# Predictions of a model fitted to DFT for materials that may not exist (not first-principles results)

Formula	Space group	Method	Remark	top zone-centre optical mode [cm^-1]
CdLiRbS₂	R32, No. 155	ML-r²SCAN+rVV10	without LO-TO splitting	390
CrCuSTe	I2₁2₁2₁, No. 24	ML-r²SCAN+rVV10	without LO-TO splitting	348
Bi₄Cs₁₈HgSe₁₉Sn₃	P2₁/c, No. 14	ML-r²SCAN+rVV10	without LO-TO splitting	226
Sr3MnP2O10	P-1	ML-HSEsol	without LO-TO splitting	1114
KInTe2	R-3m	ML-r²SCAN+rVV10	without LO-TO splitting	162
Hf₃N₂O₃	Cmcm, No. 63	ML-r2SCAN meta-GGA	without LO-TO splitting	780
Hf₂O₈SnTh	I4̄2m, No. 121	ML-r2SCAN meta-GGA	without LO-TO splitting	709
AlCsTe₂	C2/c, No. 15	ML-r2SCAN meta-GGA	without LO-TO splitting	364
Ga₅Na₈O₃₅Sb₂V₁₄	P2₁, No. 4	ML-r²SCAN+U	without LO-TO splitting	728
C₅H₈N₁₀	Ima2, No. 46	ML-r²SCAN+rVV10	without LO-TO splitting	3530
HgLi₄P₂	R3̄m, No. 166	ML-r²SCAN+rVV10	without LO-TO splitting	472
InPt₂Sr₂	Immm, No. 71	ML-r2SCAN meta-GGA	without LO-TO splitting	160
KB₃O₅ (potassium triborate)	Pna2₁, No. 33	ML-r2SCAN meta-GGA	without LO-TO splitting	1538
AlDyIn₆NbPt	C2, No. 5	ML-r2SCAN meta-GGA	without LO-TO splitting	265
CoF₆LiSr	P2₁/c, No. 14	ML-r²SCAN+U	without LO-TO splitting	591
O₂₄P₆Ti₅V	P4₁, No. 76	ML-r²SCAN+U	without LO-TO splitting	1202